Estimated by a model fitted to DFT

1. 3C-SiC, Bi on Si's site next to P on Si's site: surrogate HSE06 binding energy, neutral complex from neutral partners -0.2 eV
2. wurtzite GaN, W_Ga substitutional defect and Si at a site normally held by Ga side by side: surrogate HSE06 binding energy associated with Si_Ga(+1) + W_Ga(0) → Si_Ga–W_Ga(+1) 0.1 eV
3. polar orthorhombic HfO2, one Li atom in place of a host Hf atom paired with Mg substituting for Hf at nearest-neighbour distance: surrogate HSE06 binding energy at E_F = the conduction band's bottom -0.82 eV
4. β-Ga2O3, one Ag atom in place of a host Ga atom next to Te at a site normally held by O: surrogate HSE06 binding energy of the 0 complex 2.44 eV
5. alpha-quartz SiO2 [P3221], Cu on Si's site next to Ge on Si's site: ML-predicted HSE06 Fermi-level-dependent binding energy at the conduction band's bottom -0.39 eV
6. HfZrO4 [Pc], V_Hf vacancy beside Zn in place of one Zr atom, an ordered alloy: ML-predicted HSE06 binding energy evaluated at the host's own trapped hole's level 1.31 eV
7. β-Si3N4, first-neighbour pair formed by one Ga atom in place of a host Si atom and Zn on the Si sublattice: estimated HSE06 binding energy (positive if they attract) (Ga_Si(-1) + Zn_Si(-2) → Ga_Si–Zn_Si(-3)) -1.31 eV
8. germanium, Re on Ge's site next to interstitial N: ML-HSE06 fixed-charge binding energy (q = +2) 1.19 eV
9. θ-Al2O3, complex of Mg at an Al site and an extra, interstitial Fe atom: ML-predicted HSE06 fixed-charge binding energy (q = 0) 0.81 eV
10. zinc-blende AlAs, single Lu atom replacing Al directly beside an extra Be atom between lattice sites: surrogate HSE06 binding energy with pair and constituents neutral 0.29 eV
11. rhombohedral LaAlO3, interstitial iron paired with a nitrogen atom at an interstitial site: surrogate HSE06 energy lowering upon pairing, Fe_i(+2) + N_i(+1) → Fe_i–N_i(+3) 0.66 eV
12. InGaZnO4 [P2/m], Mg in place of one Zn atom next to a Sr atom occupying a Ga site, an ordered alloy: ML-predicted HSE06 binding energy with the Fermi level at the conduction band's bottom -0.02 eV
13. tungstenite (WS2) [P63/mmc], complex of Be at a W site and an Y_W substitution: estimated HSE06 binding energy (positive if they attract) (Be_W(0) + Y_W(-1) → Be_W–Y_W(-1)) 1.41 eV
14. wurtzite ZnO, substitutional Ag on the Zn sublattice next to substitutional Te on the O sublattice: ML-predicted HSE06 E_B (neutral) 0.77 eV
15. zinc-blende GaSb, Lu substituting for Ga next to a vacancy on the Ga site: ML-predicted HSE06 binding energy for E_F pinned at the conduction band's bottom 0.23 eV
16. monoclinic ZrO2, substitutional Ba on the Zr site and a single Ti atom replacing Zr side by side: ML-predicted HSE06 fixed-charge binding energy for Ba_Zr(-2) + Ti_Zr(0) → Ba_Zr–Ti_Zr(-2) 0.68 eV
17. zinc-blende InP, Al at an In site next to Zn on the In site: surrogate HSE06 defect-pair binding energy for Al_In(0) + Zn_In(-1) → Al_In–Zn_In(-1) -0.03 eV
18. zinc-blende GaAs [F-43m], C-on-As substitution with the Re-on-Ga substitution as its nearest neighbour: ML-predicted HSE06 binding energy with pair and constituents neutral 0.99 eV
19. wurtzite AlN, nearest-neighbor pair of an Al interstitial and Mn in place of one Al atom: ML-estimated HSE06 energy released by the reaction Mn_Al(-1) + Al_i(+3) → Mn_Al–Al_i(+2) 3.21 eV
20. bixbyite In2O3, Ge at an In site next to a La atom occupying an In site: surrogate HSE06 binding energy (positive if they attract) (Ge_In(+1) + La_In(0) → Ge_In–La_In(+1)) 0.2 eV
21. silicon, K atom at an interstitial site beside Te in place of one Si atom: ML-predicted HSE06 complex binding energy for total charge +2 -0.21 eV
22. bulk hexagonal BN, complex of boron on the nitrogen site and a potassium interstitial: ML-HSE06 binding energy (positive if they attract) (between neutral defects) 3.68 eV